Neural-network predictions for possibly hypothetical materials

Compound  Space group  Functional  Electron effective mass along the c axis [m_0]
Rb3EuLa2O6  Pnnm  ML-r²SCAN  16
TcPuCa2O6  Cmc2_1  ML-r2SCAN+U  7
Ba2HfSn2Bi2O14  P312  ML-r²SCAN  1.3
Ir2Nb3Ti3TaO18  Pm  ML-r2SCAN+U  2.8
K6Zn2Sn6H2C4O15  P-1  ML-r2SCAN+rVV10  1.4
Ge2O7S  Pmn2_1  ML-r2SCAN+rVV10  0.6
SnGa3InLa3CsSe10  I-4  ML-r2SCAN+rVV10  1.6
ErAsO3  R3m  ML-r²SCAN  1.0
CdBaGeSe4  Ama2  ML-r2SCAN+rVV10  0.4
RbBOH5  Pbca  ML-r2SCAN+rVV10  0.8
Al2Sr3Sb4  Pnnm  ML-r2SCAN+rVV10  0.23
PtNiNaO4  Imma  ML-r2SCAN+U  3
Rb7KFr2Br10  P2_1/m  ML-r2SCAN+rVV10  0.4
Mo3ErY2N9  P-1  ML-r²SCAN  1.3
Ca2BiGaO6  Cmc21  ML-r2SCAN+U  0.5
C5H9ClO2  P2_12_12_1  ML-r2SCAN+rVV10  6
Sr2Ca5MgSb2As4  Cmc21  ML-r2SCAN+rVV10  0.9
CuYS2  P-42_1m  ML-r²SCAN  0.5
RhGaSr3O6  R-3c  ML-r2SCAN+U  0.4
BiY2Li3Se6  C2/m  ML-r²SCAN  0.8
Ba2ZnGa2O6  C2  ML-r²SCAN  0.4
Sm4H4HfO6  P2_12_12  ML-r2SCAN+rVV10  1.8
Be2AcAgH8  P-3  ML-r²SCAN  1.3
Ca3Tl2Au6S7  Pmc21  ML-r2SCAN+rVV10  0.5